| crystal | space group | case | theory | remark | transition level above valence band (+1/0) [eV] |
|---|---|---|---|---|---|
| In₂MnF₆ | Imma, No. 74 | F vacancy | ML-DD-RSH-CAM | further charges may be stable | 3.70 |